Surrogate-model predictions

* Ti(0001)/PdSi(111) (MnP type) interface: ML-estimated r2SCAN+rVV10 (remark: this method has passed no lab check, and failed one on pairs that react) interface separation energy 4.06 J m⁻²
* hcp Os(0001) on a rock-salt LiF(100) substrate: ML-estimated r2SCAN+rVV10 (remark: this method failed a lab check: work of separation) work of separation per unit area 0.42 J m⁻²
* α-BaCu₂S₂(001) on a hexagonal BeO(10-10) substrate: ML-estimated r2SCAN+rVV10 work of separation per unit area 0.88 J m⁻²
* α-Pt₂Si(112) on a trigonal La₂O₃(01-11) substrate: ML-estimated r2SCAN+rVV10 (remark: this method failed a lab check: work of separation) work of separation per unit area 1.14 J m⁻²